# Machine-learning estimates

| Compound | Symmetry | Functional | Predicted band-gap energy [eV] |
|---|---|---|---|
| magnesium gallium nitride (Mg$_6$Ga$_2$N) | Fm$\bar{3}$m | ML-r²SCAN | 0.00 |